Neural-network predictions (not first-principles results).

[ML-r²SCAN with HSE06 band edges] Sn₇BaP₁₀ in P1, no. 1, substitutional erbium on the barium site (ErBa) (remark: further charges may be stable; 4f levels left out): transition level above valence band (+1/0) = 1.2 eV
[ML-r²SCAN with HSE06 band edges] Nb₃YN₆ in P4₂/mcm, no. 132, nitrogen vacancy (VN) (remark: further charges may be stable): transition level above valence band (+1/0) = 1.0 eV
[ML-r²SCAN with HSE06 band edges] MgGeSe₂ in P-3m1, no. 164, substitutional fluorine on the selenium site (FSe) (remark: further charges may be stable): transition level above valence band (+1/0) = 1.0 eV
[ML-HSE06] Ac10Te19 in P42/n, F on Te's site (remark: further charges may be stable): transition level above valence band (+1/0) = 0.8 eV
[ML-r²SCAN+rVV10 with HSE06 band edges] AlNaSi₂N₄ in Pc, no. 7, silicon vacancy (VSi) (remark: further charges may be stable): transition level above valence band (+1/0) = 1.7 eV
[ML-HSE06] ScLu₃O₆ in R-3, no. 148, lutetium self-interstitial (Luᵢ) (remark: further charges may be stable): transition level above valence band (+1/0) = 5.5 eV
[ML-r²SCAN+rVV10 with HSE06 band edges] HgCuSbSe₃ in P2₁3, no. 198, selenium self-interstitial (Seᵢ) (remark: further charges may be stable): transition level above valence band (+1/0) = 0.5 eV
[ML-HSE06] Ca₂OTe in I-42d, no. 122, tellurium vacancy (VTe) (remark: further charges may be stable): transition level above valence band (+1/0) = 2.3 eV